Calculated results with some random noise added

* 4H-silicon carbide, substitutional vanadium on the silicon site adjacent to a vacant silicon site: approximate HSE06 (remark: vanadium_Si–v_Si(0) can rearrange into a lower defect; vanadium_Si–v_Si can rearrange into a lower defect; v_Si can rearrange into a lower defect) binding energy for vanadium_Si× + Va_Si× ⇌ (vanadium_Si-Va_Si)× (positive means attraction) 1.01 eV
* monoclinic ordered Hf₀.₅Zr₀.₅O₂ in Pc, #7, La_Zr–La_Zr, atomically ordered alloy: approximate HSE06 binding energy for Fermi energy at the conduction band edge (positive means attraction) -0.68 eV
* monoclinic hafnia in P2₁/c, #14, Ta_Hf–Zr_Hf: approximate HSE06 binding energy for Ta_Hf′ + Zr_Hf× ⇌ (Ta_Hf-Zr_Hf)′ (positive means attraction) -0.22 eV
* monoclinic ZrO2 in P21/c, C on O's site next to interstitial H: approximate HSE06 charge-state transition level (+/−) referenced to the VBM 2.41 eV
* zinc-blende gallium arsenide in F4̄3m, #216, C_As–Si_Ga: approximate HSE06 binding energy for C_As′ + Si_Ga• ⇌ (C_As-Si_Ga)× (positive means attraction) 0.43 eV
* alpha-aluminum oxide in R3̄c, #167, La_Al–Va_O: approximate HSE06 binding energy for neutral defects (positive means attraction) 1.21 eV